{"compound": "orthorhombic MoInCa2O6", "space_group": "Fddd, No. 70", "method": "ML-HSE06", "high-frequency relative permittivity": 4.45}
{"compound": "monoclinic Ca4NaSiS4", "space_group": "P21, No. 4", "method": "ML-r2SCAN", "high-frequency relative permittivity": 5.29}